Machine-learning estimates, not calculations

When Ta2Se(001)/Ag(100) is calculated with ML-predicted r2SCAN+rVV10, the work of separation is 0.92 J/m². We ran ML-predicted r2SCAN+rVV10 on Ti3O(0001)/TiGe2(010) and found that its work of separation is 3.88 J/m².